Calculated results with some random noise added

| Formula | Symmetry | Case | Method | Remark | Result |
|---|---|---|---|---|---|
| Si | - | Sn–Al defect pair (Sn_Si–Al_Si) | approximate DFT-HSE06 | Al_Si–Sn_Si(0) may not be converged | (0/1-) charge transition level above the VBM 0.58 eV |
| hexagonal BN | - | Si–C defect pair (Si_B–C_B) | approximate DFT-HSE06 | - | (1+/0) charge transition level above the VBM 2.62 eV |
| alpha-quartz SiO2 | - | vacancy–F defect pair (Vac_Si–F_O) | approximate DFT-HSE06 | - | (0/1-) charge transition level above the VBM 3.81 eV |
| hexagonal La2O3 | - | Zr–F defect pair (Zr_La–F_O) | approximate DFT-HSE06 | - | (0/1-) charge transition level above the VBM 4.49 eV |
| sinoite (Si2N2O) | - | H–Al defect pair (H_i–Al_Si) | approximate DFT-HSE06 | - | (1+/0) charge transition level above the VBM 0.58 eV |
| alpha-Al2O3 | R-3c | Ca on Al's site | approximate DFT-HSE06 | - | (0/1-) charge transition level above the VBM 0.77 eV |
| HfSiO4 | I4_1/amd | Y–Si defect pair (Y_Hf–Si_Hf) | approximate DFT-HSE06 | - | (0/1-) charge transition level above the VBM 1.13 eV |
| beta-Si3N4 | - | Hf–Al defect pair (Hf_Si–Al_Si) | approximate DFT-HSE06 | - | (0/1-) charge transition level above the VBM 0.39 eV |
| aluminum nitride AlN | - | Li–Ge defect pair (Li_Al–Ge_Al) | approximate DFT-HSE06 | - | (0/1-) charge transition level above the VBM 0.94 eV |
| HfO2 | Pca21 | C on O's site next to Sr on Hf's site | approximate DFT-HSE06 | - | (1-/2-) charge transition level above the VBM 3.67 eV |
| wurtzite ZnO | P63mc | Ag on Zn's site | approximate DFT-HSE06 | - | (1+/0) charge transition level above the VBM -0.41 eV |
| HfZrO4 | Pc | Al on Hf's site next to W on Hf's site, an ordered alloy | approximate DFT-HSE06 | some electrons of Al_Hf–W_Hf(-4) may be the host's own; Al_Hf–W_Hf(-4) may not be converged | (2-/4-) charge transition level above the VBM 5.03 eV |
| monoclinic ZrO2 | - | F–Nb defect pair (F_i–Nb_Zr) | approximate DFT-HSE06 | Nb_Zr–F_i can rearrange into a lower defect | (0/1-) charge transition level above the VBM 3.64 eV |
| cadmium telluride CdTe | - | P–Ag defect pair (P_Te–Ag_Cd) | approximate DFT-HSE06 | - | (1-/2-) charge transition level above the VBM 1.37 eV |
| gallium nitride GaN | - | Mn substitutional on Ga (Mn_Ga) | approximate DFT-HSE06 | - | (0/1-) charge transition level above the VBM 1.54 eV |
| gallium arsenide GaAs | - | Ga–Cu defect pair (Ga_As–Cu_Ga) | approximate DFT-HSE06 | Cu_Ga–Ga_As can rearrange into a lower defect | (0/1-) charge transition level above the VBM 0.5 eV |
| 4H-SiC | P6_3mc | complex of F in an interstitial position and a vanadium substitutional on Si | approximate DFT-HSE06 | - | (0/1-) charge transition level above the VBM 1.69 eV |
| bixbyite In2O3 | - | C–C defect pair (C_O–C_O) | approximate DFT-HSE06 | C_O–C_O(+6) may not be converged; a level of C_O–C_O may be missing | (6+/4+) charge transition level above the VBM 0.68 eV |
| cubic BAs | F-43m | Si on B's site next to Si on B's site | approximate DFT-HSE06 | - | (2+/1+) charge transition level above the VBM 1.56 eV |
| beta-Ga2O3 | - | Zn–Mg defect pair (Zn_Ga–Mg_Ga) | approximate DFT-HSE06 | - | (0/1-) charge transition level above the VBM 0.92 eV |
| InGaZnO4 | P2/m | N on O's site next to interstitial H, an ordered alloy | approximate DFT-HSE06 | N_O–H_i(+5) may not be converged | (5+/0) charge transition level above the VBM 0.74 eV |
| zinc-blende SiGe | F-43m | F–vacancy defect pair (F_i–Vac_Si), modeled as an ordered alloy | approximate DFT-HSE06 | v_Si–F_i(-1) can rearrange into a lower defect; v_Si–F_i(-2) can rearrange into a lower defect | (1-/2-) charge transition level above the VBM 1.56 eV |
| bixbyite Y2O3 | - | vacancy–N defect pair (Vac_Y–N_O) | approximate DFT-HSE06 | N_O–v_Y(-4) may not be converged | (3-/4-) charge transition level above the VBM 4.14 eV |
| rhombohedral LaAlO3 | - | Mg–F defect pair (Mg_Al–F_O) | approximate DFT-HSE06 | - | (2+/1+) charge transition level above the VBM 0.69 eV |